## Hf2O5 (space group Pbcn)
ML-r2SCAN results
gap slope with pressure: 11 meV/GPa

## YAg2 (space group Fd-3m)
ML-r2SCAN results
lowest plasmon: 10 eV

## P63/mmc Nb4AlC3(0001) on Pm-3m BaSnO3(100), fit 2
ML-r2SCAN+rVV10 with HSE06 band edges results
remark: this method failed a lab check
hole barrier: 3.3 eV

## AgAu2Te4V (space group P-42m)
ML-DD-r2SCANH with spin-orbit coupling results
excess of the least direct gap over the band gap by DD-r2SCANH: 0.30 eV

## GaBSbPt (space group Cmmm)
ML-r2SCAN+rVV10 results
cohesive energy: 4.7 eV/atom

## Al2As4BeGe2 (space group P2_1/c), calculated at 300 K
ML-r2SCAN+rVV10 results
isochoric heat capacity: 1.7 MJ/(m³ K)

## C3H2Cl3Rb (space group P212121)
ML-r2SCAN+rVV10 shifted to the HSE06 gap results
refractive index at 589 nm: 1.7

## C11F9IO4 (space group P2_1)
ML-r2SCAN+rVV10 results
distance to the next conduction band: 0.0 eV